Rough figures, taken from calculations and perturbed at random.

Approximate r2SCAN meta-GGA | C in place of Ge or Si at the interface of Si0.5Ge0.5 on Si(111) (0.65×10¹⁴ per cm²) (remark: the alloy is an ordered stand-in) | ΔE_seg (Si0.5Ge0.5 bulk → interface) | about -0.09 eV
This section concerns platinum in nickel at 550 K, whose segregation energy at the most favorable site in approximate r2SCAN meta-GGA is -0.63 eV.
Q: What is the approximate r2SCAN with HSE06 band edges electron Schottky barrier for a TiAl3 contact to diamond(110) (remark: this method failed its lab check)? A: 4.19 eV.
In the case of a Ca dopant on an Al site complexed with a Ge dopant on an Al site in corundum (Al2O3), the complex binding energy (neutral defects, isolated defects minus complex) from approximate HSE06 hybrid DFT is about 5.75 eV.
Note on a Cu3Se2 contact to InGaP2(001) (remark: this method failed its lab check): hole Schottky barrier with approximate r2SCAN with HSE06 band edges is about 0.58 eV.
In the approximate HSE06 hybrid DFT description of a Si dopant on an Y site complexed with an O self-interstitial in bixbyite O3Y2 (remark: the host may rearrange around Si_Y–O_i(0)), the metastable E_CBM - E(0/1-) is 4.7 eV.
Here the hole Schottky barrier for TiAl3 on Si(111) (remark: this method failed its lab check) is given by approximate r2SCAN with HSE06 band edges as 1.14 eV.
The approximate HSE06 hybrid DFT number for the complex binding energy (neutral defects, isolated defects minus complex) of a Cl dopant on an O site complexed with a Mg dopant on an Al site in α-Al2O3 is about 7.77 eV.
The approximate HSE06 hybrid DFT result for the complex binding energy (neutral defects, isolated defects minus complex) of a Cd dopant on a Ga site complexed with a Cd dopant on a Ga site in wurtzite GaN is about 0.1 eV.
Approximate HSE06 hybrid DFT | a La dopant on a Zr site complexed with a Ta dopant on a Hf site in HfO4Zr (Pc, an ordered alloy) | metastable E_CBM - E(1-/2-) | 0.3 eV
Estimated valence band offset Ev(MoSeS) − Ev(Mo0.5W0.5Te2) for the 2D heterostructure Mo0.5W0.5Te2/MoSeS (remark: this method failed a lab check: barrier for holes) (approximate r2SCAN+rVV10 with HSE06 band edges): -1.3 eV.
Entry for the NbS2/single-layer PtSe2 junction: approximate r2SCAN+rVV10 work of separation without relaxation = about 0.1 J m⁻².
As for a Sc dopant on an Al site complexed with a Sc dopant on an Al site in wurtzite AlN (P6_3mc), the complex binding energy (Fermi level in the middle of the gap, isolated defects minus complex) with approximate HSE06 hybrid DFT comes out at -0.11 eV.
With approximate HSE06 + spin-orbit coupling, the valence band offset Ev(In0.5625Al0.4375As) − Ev(In0.875Ga0.125As0.625P0.375) for the In0.5625Al0.4375As/In0.875Ga0.125As0.625P0.375 interface, pseudomorphic on InP(110) is about -0.29 eV.
